Rough figures, taken from calculations and perturbed at random

approximate HSE06 gives the nearest-neighbour configuration of Al substituting for Ga and the V_Ga defect in InGaZnO4 in P2/m (an ordered alloy) (remark: Al_Ga–v_Ga can rearrange into a lower defect) a -2/-3 ionization level above the VBM of 1.02 eV.
approximate HSE06 gives Hf substituting for Si next to Si replacing a N atom in β-Si3N4 in P63/m a transition level for 0/-1 relative to the VBM of 3.34 eV.
approximate HSE06 predicts that Mg on Al's site next to a vacancy of Al in theta-Al2O3 (remark: Mg_Al–v_Al(-3) may not be converged; Mg_Al–v_Al can rearrange into a lower defect) has a E(-2/-3) − E_VBM of 2.6 eV.
approximate HSE06 predicts that a vacant N site beside P replacing a N atom in alpha-GaN has a +3/+1 charge-state transition energy above the VBM of -0.05 eV.
approximate HSE06 gives Sc at a site normally held by Mg paired with a single B atom replacing Mg at nearest-neighbour distance in rock-salt MgO a 0/-1 level, VBM-referenced of 5.85 eV.
approximate HSE06 gives substitutional Hf on the Y site and the V_O defect on neighbouring sites in C-type Y2O3 a transition level above valence band (+1/0) of 4.51 eV.
approximate HSE06 predicts that C replacing a P atom next to a P vacancy in zinc-blende InP (remark: at or just beyond a band edge in HSE06) has a 0/-2 level, VBM-referenced of 0.75 eV.
approximate HSE06 gives Ca on the Ga site next to Li in place of one Ga atom in β-Ga2O3 a 0/-1 level relative to the VBM of 1.36 eV.
approximate HSE06 gives a complex of Ga replacing a Sb atom and Ga on the Sb site in zinc-blende GaSb (remark: at or just beyond a band edge in HSE06) a ε(-3/-4) above the valence band maximum of 0.37 eV.
approximate HSE06 predicts that the Hf-on-Si substitution adjacent to Hf occupying one Si site in α-quartz SiO2 has a ε(0/-1) − E_V of 7.02 eV.
approximate HSE06 predicts that fluorine at a carbon site paired with titanium replacing a silicon atom in 4H-SiC has a +1/0 level, VBM-referenced of 1.97 eV.
approximate HSE06 gives a silicon atom occupying a zirconium site beside hafnium in place of one zirconium atom in baddeleyite (ZrO2) an energy of the +1/0 transition above the valence band top of 0.44 eV.
approximate HSE06 predicts that the La_Ca-H_i pair in fluorite CaF2 (remark: the host may rearrange around La_Ca–H_i(-1); the host may rearrange around La_Ca–H_i(-2)) has a thermodynamic -1/-2 level above the valence band of 9.14 eV.
approximate HSE06 gives the nearest-neighbour configuration of the H interstitial and the V_N defect in wurtzite AlN (remark: at or just beyond a band edge in HSE06) a E(-2/-3) − E_VBM of 5.94 eV.
approximate HSE06 gives the In_Ga substitutional defect and the Ga-on-As substitution side by side in zinc-blende GaAs in F-43m a ε(0/-1) referenced to the valence band edge of 1.25 eV.
approximate HSE06 gives Ti substituting for Hf and Ga at a site normally held by Hf side by side in HfZrO4 in Pc (an ordered alloy) a position of the -2/-3 level above the VBM of 5.17 eV.